According to ML-DFT (r2SCAN), the (0001) surface of Sr3Pd2Cu [P-3m1] has an electron work function of 2.50 eV.
According to ML-r2SCAN with HSE06 band edges, F at the S position in Cu$_3$Ag$_3$P$_2$S$_8$ [No. 1] (remark: further charges may be stable) has a (+1/0) level relative to the valence band maximum of 1.21 eV.
According to ML-r2SCAN+rVV10, the (001) surface of CoRhTe4 [P2/m] has a surface energy of 0.44 J m-2.
At the ML-DFT (r2SCAN) level, Au-doped Cu at 800 K shows a free energy of grain boundary segregation of -0.32 eV.
At the ML-DD-r2SCANH with spin-orbit coupling level, Gd2SnS5 [P-1] shows a predicted energy gap of 1.97 eV.
According to ML-DFT (r2SCAN), Ca$_4$Sc$_6$C$_8$Sb [No. 10] has an enthalpy of formation of -0.51 eV atom⁻¹.
According to ML-hybrid DFT (HSE06), LaAgF6 [P-1] has a predicted energy gap of 3.10 eV.
According to ML-DFT (r2SCAN), Al2CdInSO4 [Cm] (at 300 K) has a κ$_{lat}$ without phonon-isotope scattering of 7.0 W/mK.
At the ML-DFT (r2SCAN) level, amorphous Ni36B52Fe12 (remark: a learned potential made the glass) shows a formation energy per atom of -0.06 eV atom⁻¹.
According to ML-r2SCAN+rVV10 with HSE06 band edges, CdS(110) (F$\bar{4}$3m) on top of Ba$_2$ZrO$_4$(001) (I4/mmm), lattice match 2 has a VBO (CdS relative to Ba$_2$ZrO$_4$) of 0.45 eV.
According to ML-r2SCAN+rVV10, 2L-TaSe$_2$Br$_2$ (SG 12) (remark: this method failed a lab check) has a reversible work of separation per unit interface area of 0.231 J m-2.
According to ML-r2SCAN+rVV10, orthorhombic Dy5CuSb2 [Pnma, no. 62] (remark: 4f levels left out) has a predicted energy gap of 0.00 eV.
At the ML-r2SCAN with HSE06's shift level, SiO$_2$-Nb$_2$O$_5$-B$_2$O$_3$ glass (19.5 mol% Nb$_2$O$_5$ and 6.3 mol% B$_2$O$_3$, balance SiO$_2$) (remark: a learned potential made the glass; this method failed a lab check) shows a predicted E$_g$ (Tauc) of 4.78 eV.
According to ML-r2SCAN+U, PaCr$_2$BaO$_8$ [No. 20] has a hole mass of 6.1 m_0.
At the ML-r2SCAN+rVV10 level, As$_{25}$Sb$_{39}$Te$_{36}$ glass (remark: a learned potential made the glass) shows a formation energy per atom of 0.07 eV atom⁻¹.
According to ML-r2SCAN, quasi-harmonic to first order, In$_2$Sc$_3$Y$_2$Nd$_3$O$_{15}$ [No. 167] has a direction-averaged linear expansion coefficient α$_L$(300 K) computed with the r2SCAN functional of 9.0 10⁻⁶/K.